Learned estimates of DFT results for materials that may not exist:

ML-r2SCAN+rVV10 predicts that C6H6I2Cl2CuN4 [No. 14] has an effective mass of holes of 7.2 m0.
ML-r2SCAN+rVV10 gives Gd1 Ge1 Na1 S4 [No. 4] an effective mass of holes of 1.11 m0.
ML-r²SCAN gives Cu1 F6 Pd1 Sr1 [No. 149] an effective mass of holes of 28.0 m0.
ML-r2SCAN+U gives Fe1 Mn2 O9 P2 [No. 62] an effective mass of holes of 2.77 m0.
ML-r2SCAN+rVV10 gives Fr2KGdBr6 [Fm-3m] an effective mass of holes of 2.44 m0.
ML-r2SCAN+rVV10 predicts that H20 O3 P14 S1 [No. 5] has an effective mass of holes of 5.5 m0.
ML-r2SCAN+rVV10 gives C15H12S4 [No. 18] an effective mass of holes of 6.8 m0.
ML-r2SCAN+rVV10 gives Cl2 Re3 Se4 Tl1 [No. 2] an effective mass of holes of 2.37 m0.
ML-r2SCAN+U, averaged at 300 K predicts that SrCaFe2Si4O12 [P1] has an average effective mass of holes of 35 m0.
ML-r²SCAN gives CsTaTeO5 [P-1] an effective mass of holes of 3.5 m0.
ML-r²SCAN gives Ba1 O3 Pd1 [No. 185] an effective mass of holes of 3.8 m0.
ML-r2SCAN+rVV10 gives C15H8O7S [No. 2] an effective mass of holes of 6.6 m0.
ML-r²SCAN gives Be1 Ga1 Ge4 H1 Na4 O13 [No. 1] an effective mass of holes of 15.7 m0.
ML-HSE06 with spin-orbit coupling where it matters, averaged at 300 K, over all directions gives germanium monosulfide (GeS) [No. 186] (carriers: holes) an average effective mass of holes with the HSE06 hybrid functional of 0.46 m0.
ML-r²SCAN predicts that Bi1 O24 Sc7 Y8 [No. 2] has an effective mass of holes of 4.3 m0.
ML-r2SCAN+U predicts that Ag1 As2 Mn1 O7 [No. 14] has an effective mass of holes of 7.2 m0.
ML-HSE06 with spin-orbit coupling where it matters, averaged at 300 K, over all directions gives Ag10 Mg5 Se20 Si3 Zr2 [No. 166] (carriers: holes) an average effective mass of holes with the HSE06 hybrid functional of 0.51 m0.
ML-r2SCAN+rVV10 predicts that Cd1 Ra2 S3 Te7 [No. 215] has an effective mass of holes of 1.38 m0.
ML-r2SCAN+rVV10 gives Fe1 In2 Se6 Si1 [No. 4] an effective mass of holes of 8.7 m0.
ML-r²SCAN gives Be1 Cs2 Se4 Si1 [No. 82] an effective mass of holes of 1.37 m0.
ML-r²SCAN gives As1 Bi1 Ca1 O6 Zn1 [No. 62] an effective mass of holes of 2.57 m0.
ML-r²SCAN gives O6 Pb1 Sr1 Ta1 Y1 [No. 86] an effective mass of holes of 1.71 m0.
ML-r²SCAN predicts that Sb(BF4)F4 [P21/c] has an effective mass of holes of 41 m0.
ML-r2SCAN+rVV10 gives Be2 S4 Sn1 [No. 121] an effective mass of holes of 0.83 m0.